Surrogate-model predictions.

We ran ML-r2SCAN meta-GGA on AlP2 (Pnnm) (remark: without LO-TO splitting) and found that its ω_max(Γ) is 480 cm⁻¹. We ran ML-r2SCAN+U+rVV10 on FeTh4O4·2H2O (R-3) (remark: without LO-TO splitting) and found that its ω_max(Γ) is 1387 cm⁻¹. When Ni3Fe4V6O24 (P1) is calculated with ML-r2SCAN+U (remark: without LO-TO splitting), the ω_max(Γ) is 952 cm⁻¹. We ran ML-r2SCAN meta-GGA on Ga2MgIrO6 (P21/c) (remark: without LO-TO splitting) and found that its ω_max(Γ) is 746 cm⁻¹. We ran ML-r2SCAN meta-GGA on Sc4SeS2 (R-3m) (remark: without LO-TO splitting) and found that its ω_max(Γ) is 337 cm⁻¹. We ran ML-r2SCAN+rVV10 on CuHgZnScTe4 (I-4) (remark: without LO-TO splitting) and found that its ω_max(Γ) is 237 cm⁻¹. We ran ML-r2SCAN meta-GGA on ZnPtCl6 (R-3) (remark: without LO-TO splitting) and found that its ω_max(Γ) is 349 cm⁻¹. When ordered SiSe1.5S0.5 (Cm) is calculated with ML-r2SCAN+rVV10 (remark: without LO-TO splitting), the ω_max(Γ) is 552 cm⁻¹. When Y8Mn2VS16 (R-3) is calculated with ML-r2SCAN meta-GGA (remark: without LO-TO splitting), the ω_max(Γ) is 339 cm⁻¹. We ran ML-r2SCAN meta-GGA on BiRhTiO6 (P312) (remark: without LO-TO splitting) and found that its ω_max(Γ) is 643 cm⁻¹. When Ba2GaRhSe5 (P-1) is calculated with ML-r2SCAN+rVV10 (remark: without LO-TO splitting), the ω_max(Γ) is 281 cm⁻¹. We ran ML-r2SCAN meta-GGA on SnF2 (P212121) (remark: without LO-TO splitting) and found that its ω_max(Γ) is 465 cm⁻¹.